# Values estimated by a neural network for real and hypothetical materials (not calculations)

[ML-r2SCAN] Sc3Ta2Ga2B4Ir6 (P1, No. 1): Drude plasma energy ħΩ_p = 2.3 eV
[ML-r2SCAN] In4Y4Sm3 (Immm, No. 71): Drude plasma energy ħΩ_p = 1.9 eV
[an ML model of a learned potential] amorphous Al52Si29Ti19 oxide: specific mass = 2.8 g cm⁻³
[ML-r2SCAN] ZrPbO4 (P2/c, No. 13): enthalpy of formation = -2.3 eV atom⁻¹